Estimated by a model fitted to DFT

ML-predicted HSE06 predicts that the P_{O}–N_{O} complex in monoclinic gallium sesquioxide (remark: shallow levels aren't counted) has a transition level (4+/2+) above Ev of 1.83 eV.